Estimates from a network trained on simulations (not first-principles results).

ML-r2SCAN run on Tb on c-BN(110) finished: areal energy density of the interface = 1.08 J/m²